crystal, functional, remark, ΔE_v (KTaO3 relative to Y0.5Bi0.5ScO3) [eV]
"KTaO3–Bi0.5Y0.5ScO3 heterointerface, coherently strained to (001)-oriented Ba0.5Ca0.5HfO3", an ML model of a dielectric-dependent hybrid+SOC, this method failed a lab check, -0.60